Machine-learning estimates, not calculations

1. P42/mnm IrO2(110) on P4/mmm CoPt(100): ML-estimated r2SCAN+rVV10 work of separation 2.7 J/m²
2. Pca21 HfO2(110) on Cmc21 BaZnF4(010): ML-estimated r2SCAN+rVV10 work of separation 1.2 J/m²
3. film of cubic vanadium nitride (100) on orthorhombic aluminum tantalate (010): ML-estimated r2SCAN+rVV10 (remark: this method failed a lab check: work of separation) work of separation 1.1 J/m²
4. film of cubic LaNi2 (110) on half-Heusler lithium zinc phosphide (110): ML-estimated r2SCAN+rVV10 (remark: this method failed a lab check: work of separation) work of separation 2 J/m²
5. film of orthorhombic IrGe (011) on monoclinic molybdenum dioxide (100): ML-estimated r2SCAN+rVV10 work of separation 1.2 J/m²
6. gallium oxide (0001) (corundum structure) with a tin (100) overlayer: ML-estimated r2SCAN+rVV10 (remark: this method failed a lab check: a work of adhesion's change between two substrates) work of separation 0.8 J/m²
7. SnO2-terminated barium stannate (001) (cubic perovskite type) with a rhenium (0001) overlayer: ML-estimated r2SCAN+rVV10 (remark: this method failed a lab check: a work of adhesion's change between two substrates) work of separation 2.3 J/m²
8. film of orthorhombic zirconium pentatelluride (010) on fcc platinum (110): ML-estimated r2SCAN+rVV10 work of separation 1.8 J/m²
9. film of titanium disilicide (010) (Cmcm) on cubic lanthanum tristannide (100): ML-estimated r2SCAN+rVV10 work of separation 2.2 J/m²
10. R-3m Ge4As2Te7(0001) on I4/mmm La2O2Te(101): ML-estimated r2SCAN+rVV10 work of separation 0.4 J/m²
11. film of rhombohedral HgIn (10-14) on orthorhombic molybdenum diphosphide (111): ML-estimated r2SCAN+rVV10 work of separation 1.5 J/m²
12. tantalum nitride (11−20) (ε-TaN structure) with a CuAu (101) overlayer: ML-estimated r2SCAN+rVV10 (remark: this method has passed no lab check, and failed one on pairs that react) work of separation 1.6 J/m²
13. P63/mmc Nb4AlC3(0001) on Pm-3m LaB6(111): ML-estimated r2SCAN+rVV10 work of separation 3 J/m²
14. film of rock-salt potassium hydride (110) on rhombohedral NaErS2 (10-14): ML-estimated r2SCAN+rVV10 work of separation 0.5 J/m²
15. Fm-3m CaF2(110) on Fm-3m K2S(110): ML-estimated r2SCAN+rVV10 work of separation 0.8 J/m²
16. film of hexagonal Ti2AlC (0001) on β-BeO2H2 (101): ML-estimated r2SCAN+rVV10 (remark: this method failed a lab check: work of separation) work of separation 1.7 J/m²
17. film of hexagonal tantalum disilicide (10-11) on tetragonal molybdenum dioxide (001): ML-estimated r2SCAN+rVV10 work of separation 2.3 J/m²
18. film of orthorhombic dicobalt silicide (101) on orthorhombic IrGe (101): ML-estimated r2SCAN+rVV10 work of separation 4.8 J/m²
19. film of hexagonal chromium aluminum carbide (0001) on rhombohedral cadmium chloride (0001): ML-estimated r2SCAN+rVV10 (remark: this method failed a lab check: work of separation) work of separation 0.7 J/m²
20. film of A15 trichromium silicide (100) on bcc vanadium (100): ML-estimated r2SCAN+rVV10 work of separation 4.8 J/m²
21. Im-3m Nb(110) on F-43m NdPdBi(110): ML-estimated r2SCAN+rVV10 (remark: this method failed a lab check: work of separation) work of separation 2.8 J/m²
22. P63/mmc Sm(0001) on P-3m1 NiTe2(0001): ML-estimated r2SCAN+rVV10 work of separation 2.3 J/m²
23. film of NaTl-type LiGa (111) on tetragonal zirconium monosulfide (001): ML-estimated r2SCAN+rVV10 work of separation 0.7 J/m²
24. I-42d MgGeP2(001) on P63/mmc CuScO2(11-20): ML-estimated r2SCAN+rVV10 work of separation 1.5 J/m²